## HfCuAu (I4mm), (101) surface
ML-DFT-r2SCAN results
work function φ: 4.48 eV

## Fm-3m Cs2PtCl6(100) on Cmcm La3TaO7(100), fit 3
ML-r2SCAN+rVV10 with HSE06 band edges results
valence band offset ΔE$_{v}$ (positive if lower in La$_{3}$TaO$_{7}$): -1.47 eV

## K$_{2}$Fe$_{2}$HfO$_{3}$(PO$_{4}$)$_{2}$ (R32)
ML-DFT-HSE06 results
predicted E$_{gap}$: 4.10 eV

## Y$_{4}$Zr$_{2}$Sb$_{2}$Pt$_{2}$O$_{17}$ (Cm), yttrium diffusion via vacancies, ion charge: 3, path: the easiest
ML-HSE06 on a learned potential's paths results
migration energy ΔE$_{m}$: 2.81 eV